According to ML-HSE06, LiPtCrS4 (space group #74) has an estimated direct band gap with SOC of 2.07 eV.
At the ML-HSE06 level, SrMg7TaN7 (space group #8) shows an estimated direct band gap with SOC of 3.28 eV.
At the ML-r²SCAN level, RaV2TeO8 (space group C2/m) shows an estimated direct band gap with SOC of 2.19 eV.
According to ML-r2SCAN+rVV10, Gd2SiCl2 (space group Imm2) has an estimated direct band gap with SOC of 0.37 eV.
According to ML-HSE06, Ra3Ta2S8 (space group #166) has an estimated direct band gap with SOC of 3.26 eV.
According to ML-HSE06, K2AgSb (space group F-43m) has an estimated direct band gap with SOC of 1.71 eV.
At the ML-HSE06 level, C6H5NO7CaSe (space group #2) shows an estimated direct band gap with SOC of 3.67 eV.
At the ML-HSE06 level, CSiTa2O8 (space group #12) shows an estimated direct band gap with SOC of 3.91 eV.
According to ML-GW (G₀W₀@r2SCAN), TiPtSc (space group #216) has an estimated direct band gap with SOC of 0.84 eV.
According to ML-HSE06, Na2SeO3 (space group P21/c) has an estimated direct band gap with SOC of 5.73 eV.
According to ML-r²SCAN, NaCdVO4 (space group #63) has an estimated direct band gap with SOC of 3.50 eV.
According to ML-r²SCAN, BaSc2(SeO3)4 (space group #2) has an estimated direct band gap with SOC of 4.65 eV.